ML-DFT-r2SCAN gives amorphous silicon sodium phosphorus oxide (Si0.67Na0.26P0.07O1.645) (remark: a learned potential made the glass) a static dielectric constant of 5.01.

ML-DFT-r2SCAN gives amorphous ITZO (Zn:In:Sn = 48:31:21) (remark: a learned potential made the glass) a static dielectric constant of 14.9.

ML-DFT-r2SCAN gives amorphous As29Sb24In17Se30 (remark: a learned potential made the glass) a static dielectric constant of 28.9.

ML-DFT-r2SCAN gives amorphous tantalum scandium barium oxide (Ta0.51Sc0.31Ba0.18O1.92) (remark: a learned potential made the glass) a static dielectric constant of 17.5.

ML-DFT-r2SCAN gives amorphous Ga38In35Zn14As13 oxide (remark: a learned potential made the glass) a static dielectric constant of 13.1.

ML-DFT-r2SCAN predicts that amorphous IGZO (Zn:Ga:In = 57:36:7) (remark: a learned potential made the glass) has a static dielectric constant of 12.4.

ML-DFT-r2SCAN predicts that amorphous Ge-Ti-Si-O (cation ratio Ge:Ti:Si = 72:15:13) (remark: a learned potential made the glass) has a static dielectric constant of 6.20.

ML-DFT-r2SCAN predicts that amorphous Te-S-Sb-Ge (16 at.% S, 15 at.% Sb and 4 at.% Ge, balance Te) (remark: a learned potential made the glass) has a static dielectric constant of 34.4.

ML-DFT-r2SCAN predicts that amorphous S-As-Se (21 at.% As and 19 at.% Se, balance S) (remark: a learned potential made the glass) has a static dielectric constant of 7.07.

ML-DFT-r2SCAN gives amorphous titanium zirconium niobium tungsten oxide (Ti0.33Zr0.28Nb0.23W0.16O2.275) (remark: a learned potential made the glass) a static dielectric constant of 21.6.

ML-DFT-r2SCAN predicts that amorphous C66Al15B10Mg9 oxynitride with 50% N (remark: a learned potential made the glass) has a static dielectric constant of 7.42.

ML-DFT-r2SCAN predicts that amorphous Si-K-O (cation ratio Si:K = 82:18) (remark: a learned potential made the glass) has a static dielectric constant of 4.92.

ML-DFT-r2SCAN predicts that amorphous Y-N (47 at.% N, balance Y, ρ = 3.486 g/cm³) (remark: a learned potential made the glass) has a static dielectric constant of 16.3.

ML-DFT-r2SCAN predicts that amorphous Si47Ba36La17 oxide (remark: a learned potential made the glass) has a static dielectric constant of 12.0.

ML-DFT-r2SCAN predicts that amorphous S-Ge-Ga (12 at.% Ge and 11 at.% Ga, balance S) (remark: a learned potential made the glass) has a static dielectric constant of 6.63.

ML-DFT-r2SCAN predicts that amorphous Se-Si-S (25 at.% Si and 23 at.% S, balance Se) (remark: a learned potential made the glass) has a static dielectric constant of 5.46.

ML-DFT-r2SCAN gives amorphous magnesium tin indium silicon oxide (Mg0.33Sn0.31In0.27Si0.09O1.535) (remark: a learned potential made the glass) a static dielectric constant of 13.1.

ML-DFT-r2SCAN predicts that glassy In2O3–SnO2–GeO2–Al2O3 (40.9 mol% In2O3, 35 mol% SnO2, 19 mol% GeO2, 5.1 mol% Al2O3) (remark: a learned potential made the glass) has a static dielectric constant of 14.5.

ML-DFT-r2SCAN predicts that amorphous Al-Ta-La-O (cation ratio Al:Ta:La = 82:13:5) (remark: a learned potential made the glass) has a static dielectric constant of 10.9.

ML-DFT-r2SCAN predicts that amorphous Sn39Al32Si22Ga7 oxide (remark: a learned potential made the glass) has a static dielectric constant of 9.9.

ML-DFT-r2SCAN gives amorphous Si56Ba31Ca13 oxynitride with 51% N (remark: a learned potential made the glass) a static dielectric constant of 12.0.

ML-DFT-r2SCAN predicts that amorphous B-Zn-O (cation ratio B:Zn = 78:22) (remark: a learned potential made the glass) has a static dielectric constant of 5.45.

ML-DFT-r2SCAN predicts that amorphous Te-P-Ag-Sn (24 at.% P, 24 at.% Ag and 17 at.% Sn, balance Te) (remark: a learned potential made the glass) has a static dielectric constant of 32.9.

ML-DFT-r2SCAN predicts that amorphous SiB0.163 (ρ = 2.269 g/cm³) (remark: a learned potential made the glass) has a static dielectric constant of 18.1.

ML-DFT-r2SCAN gives amorphous Ti55Te31S14 (remark: a learned potential made the glass) a static dielectric constant of 19.0.

ML-DFT-r2SCAN predicts that amorphous S-Ge-As (30 at.% Ge and 23 at.% As, balance S) (remark: a learned potential made the glass) has a static dielectric constant of 10.2.

ML-DFT-r2SCAN gives amorphous Ti-Ge-Zr-O (cation ratio Ti:Ge:Zr = 44:28:28) (remark: a learned potential made the glass) a static dielectric constant of 18.5.

ML-DFT-r2SCAN predicts that amorphous tantalum zirconium oxide (Ta0.53Zr0.47O2.265) (remark: a learned potential made the glass) has a static dielectric constant of 21.0.

ML-DFT-r2SCAN gives amorphous silicon titanium aluminum niobium oxide (Si0.66Ti0.15Al0.11Nb0.08O1.985) (remark: a learned potential made the glass) a static dielectric constant of 5.76.

ML-DFT-r2SCAN predicts that amorphous niobium titanium silicon oxide (Nb0.58Ti0.32Si0.1O2.29) (remark: a learned potential made the glass) has a static dielectric constant of 22.3.

ML-DFT-r2SCAN predicts that amorphous niobium tellurium bismuth oxide (Nb0.43Te0.3Bi0.27O2.08) (remark: a learned potential made the glass) has a static dielectric constant of 26.6.

ML-DFT-r2SCAN gives amorphous aluminum hafnium titanium oxide (Al0.66Hf0.22Ti0.12O1.67) (remark: a learned potential made the glass) a static dielectric constant of 12.8.